Estimates from a network trained on simulations for real and hypothetical materials (not first-principles results).

- BaZn3O4 in Cm: ML-r²SCAN bulk elastic modulus 101 GPa
- Ca8As2S5 in Cmc2_1: ML-r²SCAN shear modulus μ 29.6 GPa